These calculated values have been blurred a little, so none is exact.

The approximate r2SCAN prediction for the migration energy (E_m) parallel to [0 0 1] of hydrogen interstitial migration in WC-type tantalum(III) nitride is about 1.4 eV.
The short answer is that the approximate HSE06 E_mig for 3D diffusion for diffusion of silicon-site boron via silicon vacancies in diamond-cubic elemental silicon (q=-1, unpaired electrons: 2) is 1.81 eV.
For lithium interstitial migration in ordered zinc-blende SiGe (q=+1), the approximate r2SCAN E_mig for 3D diffusion is 0.89 eV.
In the case of silver interstitial migration in tetragonal tin(II) oxide (q=+1), the ΔE_m for migration in the (0 0 1) plane from approximate r2SCAN is about 0.1 eV.
Property: ΔE_m for migration in the (0 0 1) plane; system: antimony interstitial migration in wurtzite gallium mononitride (q=-1) (remark: In r2SCAN a form with the displaced host atom further from the guest, or the host further rearranged, lies up to 0.3 eV below the lowest compact form); approximate r2SCAN value: about 2.83 eV.
Going by approximate HSE06, the E_mig for 3D diffusion for W migration by the interstitial mechanism in Sc2O3 (Ia-3, bixbyite, charge +2, unpaired electrons: 2) should be 2.6 eV.
For platinum interstitial migration in bulk 2H-moly disulfide (q=0) (remark: r2SCAN's barrier changed by -0.10 eV from the smaller supercell to the larger, so it may not be converged in the cell's size), approximate HSE06 gives the ΔE_m for migration in the (0 0 1) plane as 1.42 eV.
The approximate r2SCAN prediction for the energy barrier for migration in at least the [1 2 -1] direction of diffusion of gallium-site zirconium via gallium vacancies in zinc-blende gallium(III) antimonide (q=-2) is 1.33 eV.
For Ga migration by the interstitial mechanism in YOF (R-3m, rhombohedral, charge +1), we find the approximate HSE06 ΔE_m for migration in the (0 0 1) plane to be about 1.7 eV.
Within approximate r2SCAN, the migration energy (E_m) parallel to [0 0 1] for tin interstitial migration in orthorhombic disilicon dinitride oxide (q=0) comes to about 1.1 eV.
Next is vanadium interstitial migration in orthorhombic disilicon dinitride oxide (q=+2, unpaired electrons: 3), where approximate r2SCAN puts the migration energy (E_m) parallel to [0 0 1] at 1.0 eV.
